Calculated results with some random noise added

approximate HSE06 run on monoclinic HfO2, first-neighbour pair formed by N on the O sublattice and a single In atom replacing Hf finished: association energy for In_Hf(-1) + N_O(+2) → In_Hf–N_O(+1) = 1.33 eV
approximate HSE06 run on alpha-Al2O3 [R-3c], C_O-Ti_Al complex finished: -1/-2 charge-state transition energy above the VBM = 6.5 eV
approximate HSE06 run on 4H-SiC, B on Si's site next to Ge on Si's site finished: location of ε(0/-1) above the valence band edge = 0.69 eV
approximate r2SCAN run on GaN [P63mc], Ti migration by the interstitial mechanism, wurtzite, charge +2, unpaired electrons: 2 (remark: If the spin changes on the way, to 0 unpaired electrons, the barrier in r2SCAN could be as low as 1.26 eV; If the spin changes on the way, to 0 unpaired electrons, the barrier in HSE06 could be as low as 1.52 eV) finished: hopping barrier for long-range diffusion (within the (0 0 1) plane) = 1.55 eV